Estimates from a network trained on simulations for materials that may not exist (not calculations)

Formula  Symmetry  Functional  Shear modulus G [GPa]
InAl2CrS6  C2/c  ML-r2SCAN meta-GGA  38.3